Estimated by a model fitted to DFT

Q: What does estimated r²SCAN+rVV10 give for Pmmn Cu3Sn(021) on Pnma Co2Si(101)?
A: The W_sep is 3.23 J/m^2.